# Approximate values from a learned model (not simulated directly)

Compound, Space group, Theory, Unscreened plasma energy (minimum over polarisation directions) [eV]
hafnium tantalum carbide (Hf2TaC3), "P-3m1, no. 164", ML-r2SCAN meta-GGA, 5.10
Cu3AuZn2 intermetallic, "C2/m, no. 12", ML-r2SCAN meta-GGA, 7.20
MnBPd2Pt, "C2, no. 5", ML-r2SCAN meta-GGA, 3.39
Zn4GaAg3Rh2 intermetallic, "P-3m1, no. 164", ML-r2SCAN meta-GGA, 5.24